The (021) surface of Cs4BiFeO6 (space group Amm2) (from the bulk band edges) was studied in ML-hybrid DFT (HSE06), where its E_vac − E_CBM equals 1.9 eV. Within ML-DFT (r2SCAN), Co₂ThGeAs (space group C2/m, #12) is found to have a Fermi velocity vF (rms) of 3.4 ×10⁵ m/s.